# ML estimates (not calculations)

Crystal & Symmetry & Method & Remark & Result \\
\hline
CaS$_3$P$_2$ & C2/m & ML-r2SCAN & - & formation enthalpy -0.89 eV atom⁻¹ \\
Be5Ge2Sn3N10 & P21 & ML-TASK & - & estimated band-gap energy 3.12 eV \\
CsPuSnTe$_3$ & P2$_1$/m & ML-DD-RSH-CAM with spin-orbit coupling & - & estimated band-gap energy 1.36 eV \\
In$_{0.5625}$Al$_{0.25}$Ga$_{0.1875}$As–In$_{0.3125}$Al$_{0.0625}$Ga$_{0.625}$As$_{0.8125}$P$_{0.1875}$ heterointerface, strained to InP (110) & - & ML-HSE06 + spin-orbit coupling & this method failed a lab check & valence band offset ΔE$_v$ (positive if lower in In$_{0.3125}$Al$_{0.0625}$Ga$_{0.625}$As$_{0.8125}$P$_{0.1875}$) -0.11 eV \\
AgGaSe2 & I-42d & ML-r2SCAN & - & valence-band hole effective mass 0.63 m_e \\
AuAlSi$_2$ (0 1 1) surface & Imm2 & ML-RPBE & - & ΔE_N (RPBE) -0.29 eV \\
SrHf2(PO4)2 & P-1 & ML-r²SCAN+U and HSE06 & - & low-frequency dielectric constant 10.9 \\
Ba$_8$Sr$_2$Hf$_2$Ga$_2$OsTa$_2$W$_3$O$_{30}$ & Immm & ML-r²SCAN+U & - & low-frequency dielectric constant 33.5 \\